Within ML-r²SCAN+rVV10 with HSE06 band edges, bromine replacing selenium in tungsten diselenide (WSe2) (P63/mmc) (under the most favorable growth conditions for the defect) (remark: further charges may be stable) is found to have an E_form (EF at midgap) of 1.43 eV.
A zinc antisite on the silver site in AgInPo4Zn2 (I-42m) (under the most favorable growth conditions for the defect) was studied in ML-r²SCAN with HSE06 band edges (remark: further charges may be stable), where its E_form (EF at midgap) equals -0.05 eV.
Within ML-r²SCAN with HSE06 band edges, lanthanum replacing barium in BaO8P2Si (C2/m) (under the most favorable growth conditions for the defect) (remark: further charges may be stable) is found to have an E_form (EF at midgap) of 1.13 eV.
Chromium replacing gallium in gallium(III) arsenide (GaAs) (F-43m) was studied in an ML model of the study of a defect (r²SCAN, against HSE06's band edges) (remark: further charges may be stable), where its formation energy of the defect with the Fermi level at mid-gap, under growth conditions that favour it equals 1.30 eV.
F on O's site in LaSb5O12 (R-3m) (in the growth that favours it most) was studied in ML-r²SCAN with HSE06 band edges (remark: further charges may be stable), where its E_form (EF at midgap) equals 0.57 eV.
A hydrogen interstitial in rubidium tetracyanoplatinate(II) (Rb2Pt(CN)4) (Imma) (under the most favorable growth conditions for the defect) was studied in ML-r²SCAN with HSE06 band edges (remark: further charges may be stable), where its E_form (EF at midgap) equals 1.15 eV.
Within ML-r²SCAN+rVV10 with HSE06 band edges, magnesium replacing indium in ordered InAs0.5P0.5 (I-42d) (under the most favorable growth conditions for the defect) (remark: further charges may be stable) is found to have an E_form (EF at midgap) of 0.63 eV.
Aluminum replacing magnesium in CsMgO4Ta (I-4) was studied in an ML model of the study of a defect (r²SCAN, against HSE06's band edges, with one trapped carrier's self-interaction removed) (remark: further charges may be stable), where its formation energy of the defect with the Fermi level at mid-gap, under growth conditions that favour it equals -1.24 eV.
Nitrogen replacing sulfur in ordered Al2CSe0.5S0.5 (I-4) was studied in an ML model of the study of a defect (r²SCAN, against HSE06's band edges, with one trapped carrier's self-interaction removed) (remark: further charges may be stable), where its formation energy of the defect with the Fermi level at mid-gap, under growth conditions that favour it equals 2.64 eV.
Within ML-r²SCAN+rVV10 with HSE06 band edges, O on F's site in Na2ZnCl2F2 (I4/mmm) (in the growth that favours it most) (remark: further charges may be stable) is found to have an E_form (EF at midgap) of 1.04 eV.
A tellurium antisite on the indium site in BiIn2Te4 (Cm) (under the most favorable growth conditions for the defect) was studied in ML-r²SCAN with HSE06 band edges (remark: further charges may be stable), where its E_form (EF at midgap) equals 1.02 eV.
A hydrogen interstitial in Cu2GeHgS4 (Pmn21) was studied in an ML model of the study of a defect (r²SCAN, against HSE06's band edges) (remark: further charges may be stable), where its formation energy of the defect with the Fermi level at mid-gap, under growth conditions that favour it equals 1.38 eV.
Within an ML model of the study of a defect (r²SCAN, against HSE06's band edges), copper replacing lanthanum in Cl5La9Lu6O20 (Pbam) (remark: further charges may be stable) is found to have a formation energy of the defect with the Fermi level at mid-gap, under growth conditions that favour it of 1.18 eV.
Within an ML model of the study of a defect (r²SCAN, against HSE06's band edges, with one trapped carrier's self-interaction removed), aluminum replacing germanium in germanium carbide (GeC) (Pm-3n) (remark: further charges may be stable) is found to have a formation energy of the defect with the Fermi level at mid-gap, under growth conditions that favour it of 0.60 eV.
Within ML-r²SCAN+rVV10 with HSE06 band edges, zirconium replacing cadmium in Al2CdTe4 (I-4) (under the most favorable growth conditions for the defect) (remark: further charges may be stable) is found to have an E_form (EF at midgap) of 1.61 eV.
Within ML-r²SCAN with HSE06 band edges, Sr on La's site in SrLa2O4 (Cmcm) (in the growth that favours it most) (remark: further charges may be stable) is found to have an E_form (EF at midgap) of -0.03 eV.